Surrogate-model predictions for possibly hypothetical materials:

compound  symmetry  system  theory  remark  result
amorphous Ge6Ag8Te81Se5  -  -  ML-r²SCAN+rVV10  a learned potential made the glass  formation energy 0.1 eV/atom
largely disordered BeHf/amorphous HfSiO4  -  -  ML-DFT-r2SCAN  a learned potential made the glass  rigid work of separation 3.3 J/m²
AcH2(110)/Cu2O(110) stack  -  -  ML-r²SCAN+rVV10  this method failed a lab check  work of separation W_sep 2.8 J/m²
Pd  C2/m  Ni at infinite dilution  ML-r²SCAN+rVV10  -  impurity solution energy relative to its pure element 0.0 eV